Task: estimate the ML-DFT (r2SCAN) result for the (041) surface of TaCr2Co2Au2N6 (Pbam).
Answer: work function Φ 4.8 eV

Q: What does ML-r²SCAN+rVV10 give for I4/mmm In(110) on P21/c Sr2B2O5(101), fit 3 (remark: this method failed a lab check)?
A: The W_sep is 0.6 J m-2.

Task: estimate the ML-r²SCAN and HSE06 result for Zr3Gd4O12 (P-1).
Answer: static dielectric constant κ 19

Task: estimate the ML-DFT (r2SCAN) result for Nb2MgCBi (P4/mmm).
Answer: bulk modulus B0 130 GPa

Q: What does ML-r²SCAN+rVV10 give for AlNiSr (P-62m)?
A: The predicted energy gap is 0.0 eV.

Task: estimate the ML-DFT (r2SCAN) result for AlPdMg2(11-24) surface (P6_3/mmc).
Answer: work function Φ 3.8 eV

Task: estimate the ML-DFT (r2SCAN) result for the (100) surface of K2Ca2(SO4)3 (P213).
Answer: ionisation energy 6.4 eV

Task: estimate the ML-r²SCAN with HSE06's shift result for amorphous Zr41Ta34Al25 oxide (remark: a learned potential made the glass; this method failed a lab check).
Answer: predicted optical band gap (Tauc) 4.9 eV

Q: What does ML-DFT (r2SCAN) give for a neutral Ag vacancy defect in Ag2Ca2SiO5 (Ama2) (Ag-rich)?
A: The E_form is 0.5 eV.

Q: What does ML-hybrid DFT (HSE06) give for Ba4InReO8 (Cmmm)?
A: The predicted energy gap is 1.6 eV.

Q: What does ML-hybrid DFT (HSE06) give for K4YPuRu2F16 (Cc)?
A: The predicted energy gap is 2.3 eV.

Task: estimate the ML-DFT (r2SCAN) result for GdNiSn (Pnma).
Answer: intraband plasma frequency 3.1 eV

Q: What does ML-HSE06 + spin-orbit coupling give for the junction between InAs and CdS, (001) orientation, at the in-plane lattice constant of InP (remark: this method failed a lab check)?
A: The valence band lineup (InAs measured from CdS) is 1.5 eV.

Q: What does ML-r²SCAN with HSE06 band edges give for a Ca vacancy defect in ScCuCaTe2Se (Cmcm) (in the growth that favours it most) (remark: further charges may be stable)?
A: The defect formation energy at mid-gap is 0.2 eV.

Task: estimate the ML-r²SCAN with HSE06 band edges result for a Mg-on-Cu substitution in HgCu2GeSeS3 (Cm) (in the growth that favours it most) (remark: further charges may be stable).
Answer: defect formation energy at mid-gap 0.4 eV

Q: What does ML-r²SCAN+rVV10 give for CdSb4Se7 (C2/m)?
A: The conduction-band effective mass is 0.20 m₀.

Task: estimate the ML-RPBE result for Zr3Sc2N5(411) surface (I4/mmm).
Answer: Ead of F using RPBE -2.1 eV

Q: What does ML-DFT (r2SCAN) give for CoZn on amorphous ZrO2 with 2 O/nm² between them (remark: a learned potential made the glass; this method failed a lab check)?
A: The effective work function is 4.2 eV.

Q: What does ML-DFT (r2SCAN) give for the (101) surface of La2YGaN (P4/mmm)?
A: The surface energy σ is 1.1 J m-2.

Q: What does ML-r²SCAN+rVV10 with HSE06 band edges give for a NiS(11-20) (R3m)/K2S(111) (Fm-3m) stack (remark: this method failed a lab check)?
A: The Schottky barrier to the conduction band is 2.9 eV.

Q: What does ML-DFT (r2SCAN) give for AlZnCe3S7 (P6_3)?
A: The formation energy per atom is -2.0 eV per atom.

Q: What does ML-DFT (r2SCAN) give for the Ca3Au–a-HfSiO4 interface (remark: a learned potential made the glass; this method failed a lab check)?
A: The effective work function is 3.7 eV.

Task: estimate the ML-r²SCAN+rVV10 result for Mg4SbBr5 (I41/amd).
Answer: conduction-band effective mass 0.3 m₀

Task: estimate the ML-DFT (r2SCAN) result for AlGaOs(121) surface (Fdd2).
Answer: ionisation energy 4.7 eV